Estimated by a model fitted to DFT

Task: estimate the surrogate hybrid DFT (HSE06) result for Br migration by the vacancy mechanism in AlN [P63mc] (wurtzite, on N's site, paired with a vacancy of N, charge -1).
Answer: migration barrier 4.96 eV

Q: What does estimated hybrid DFT (HSE06) give for the sodium–copper complex (Na_i–Cu_i) in diamond cubic silicon [Fd-3m] (remark: shallow levels aren't counted)?
A: The (2+/+) thermodynamic transition level above the valence band edge is 0.63 eV.

Task: estimate the estimated DFT (r2SCAN) result for interstitial nitrogen (N_i) diffusion in orthorhombic hafnia [Pca21] (polar orthorhombic, charge state -3).
Answer: migration barrier 1.25 eV

Task: estimate the ML-estimated hybrid DFT (HSE06) result for the indium–beryllium complex (In_Al–Be_Al) in sapphire (aluminum oxide) (remark: shallow levels aren't counted).
Answer: (+/0) thermodynamic transition level above the valence band edge 0.88 eV

Q: What does estimated DFT (r2SCAN) give for Ni migration by the vacancy mechanism in SiC [P63mc] (4H, on C's site, paired with a vacancy of C, charge -2)?
A: The migration barrier is 3.95 eV.

Q: What does ML-hybrid DFT (HSE06) give for the cobalt–gallium complex (Co_i–Ga_C) in cubic carbon [Fd-3m]?
A: The pair binding energy for (Ga_C-Co_i)⁻ formed from Ga_C⁻ + Co_i⁰ (positive means attraction) is 0.48 eV.

Q: What does estimated hybrid DFT (HSE06) give for Ag on Si's site next to Y on Si's site in alpha-quartz SiO2 [P3221]?
A: The pair binding energy for (Ag_Si-Y_Si)⁻ formed from Ag_Si⁻ + Y_Si⁰ (positive means attraction) is 1.76 eV.

Task: estimate the estimated hybrid DFT (HSE06) result for the sodium–nitrogen complex (Na_In–N_P) in zinc-blende indium(III) phosphide [F-43m].
Answer: pair binding energy for (N_P-Na_In)⁻ formed from N_P⁰ + Na_In⁻ (positive means attraction) 0.64 eV

Task: estimate the ML-predicted hybrid DFT (HSE06) result for the chlorine–germanium complex (Cl_i–Ge_Ga) in zinc-blende gallium(III) arsenide [F-43m].
Answer: pair binding energy for (Ge_Ga-Cl_i)⁰ formed from Ge_Ga⁺ + Cl_i⁻ (positive means attraction) 0.5 eV

Q: What does estimated hybrid DFT (HSE06) give for the hydrogen–lutetium complex (H_i–Lu_Sn) in tetragonal rutile stannic oxide?
A: The pair binding energy for (Lu_Sn-H_i)⁺ formed from Lu_Sn⁰ + H_i⁺ (positive means attraction) is 0.47 eV.

Q: What does ML-predicted hybrid DFT (HSE06) give for the titanium–sulfur complex (Ti_Zr–S_O) in baddeleyite (zirconium dioxide)?
A: The pair binding energy for (S_O-Ti_Zr)⁰ formed from S_O⁰ + Ti_Zr⁰ (positive means attraction) is 0.64 eV.

Q: What does ML-estimated hybrid DFT (HSE06) give for interstitial manganese (Mn_i) diffusion in cubic boron arsenide [F-43m] (zinc-blende, charge state +1)?
A: The migration barrier is 1.96 eV.